Surrogate-model predictions

## sodium bromide (110) [Fm$\bar{3}$m] with a PtCoO$_{2}$ (11$\bar{2}$0) [R$\bar{3}$m] overlayer
ML-r2SCAN+rVV10 results
remark: this method failed a lab check: work of separation
work of separation W$_{sep}$: 0.68 J/m²

## film of niobium (110) on CuAl2-structured dimolybdenum boride (101)
ML-r2SCAN+rVV10 results
remark: this method has passed no lab check, and failed one on pairs that react
work of separation W$_{sep}$: 4.96 J/m²

## Pbcm TlF(001) on Fm-3m Rb2O(111)
ML-r2SCAN+rVV10 results
work of separation W$_{sep}$: 0.5 J/m²

## P21/c Sr2B2O5(001) on R-3c LaAlO3(11-20)
ML-r2SCAN+rVV10 results
work of separation W$_{sep}$: 1.33 J/m²

## gallium(II) sulfide (0001) [P6$_{3}$/mmc] with an yttrium disilicide (11$\bar{2}$0) [P6/mmm] overlayer
ML-r2SCAN+rVV10 results
remark: this method failed a lab check: work of separation
work of separation W$_{sep}$: 0.34 J/m²

## iron(II,III) oxide (110) [Fd$\bar{3}$m] with a Zr$_{5}$Al$_{3}$C (10$\bar{1}$0) [P6$_{3}$/mcm] overlayer
ML-r2SCAN+rVV10 results
work of separation W$_{sep}$: 2.83 J/m²

## CaMg$_{2}$Sb$_{2}$ (10$\bar{1}$1) [P$\bar{3}$m1] with a nickel(II) sulfide (02$\bar{2}$1) [R3m] overlayer
ML-r2SCAN+rVV10 results
remark: this method failed a lab check: work of separation
work of separation W$_{sep}$: 0.79 J/m²

## Ba$_{5}$Nb$_{4}$O$_{15}$ (0001) [P$\bar{3}$m1] with a chromium(III) chloride (0001) [R$\bar{3}$] overlayer
ML-r2SCAN+rVV10 results
work of separation W$_{sep}$: 0.36 J/m²

## TiW (100) [Fd$\bar{3}$m] [bcc (100)] with a Co$_{2}$Al$_{9}$ (001) [P2$_{1}$/c] overlayer
ML-r2SCAN+rVV10 results
work of separation W$_{sep}$: 4.37 J/m²

## lanthanum monoselenide (100) [Fm$\bar{3}$m] with a BaNb$_{7}$O$_{9}$ (001) [P4/mmm] overlayer
ML-r2SCAN+rVV10 results
work of separation W$_{sep}$: 2.36 J/m²

## P4/mmm NbIr(101) on I41/amd CaCrO4(100)
ML-r2SCAN+rVV10 results
remark: this method failed a lab check: work of separation
work of separation W$_{sep}$: 2.11 J/m²

## indium (001) [I4/mmm] with a TbMg (111) [Pm$\bar{3}$m] overlayer
ML-r2SCAN+rVV10 results
work of separation W$_{sep}$: 2.19 J/m²

## zinc selenide (111)B [F$\bar{4}$3m] with a tungsten diboride (0001) [P6$_{3}$/mmc] overlayer
ML-r2SCAN+rVV10 results
remark: this method failed a lab check: work of separation
work of separation W$_{sep}$: 2.94 J/m²

## P63/m Ti3Se4(10-10) on Pm-3n Mo3Si(100)
ML-r2SCAN+rVV10 results
work of separation W$_{sep}$: 2.46 J/m²

## strontium disulfide (001) [I4/mcm] with a lanthanum oxybromide (001) [P4/nmm] overlayer
ML-r2SCAN+rVV10 results
work of separation W$_{sep}$: 0.59 J/m²

## Fe(110) on Ta-ended Ta2N(0001) (ε-Fe2N structure)
ML-r2SCAN+rVV10 results
remark: this method has passed no lab check, and failed one on pairs that react
work of separation W$_{sep}$: 5.5 J/m²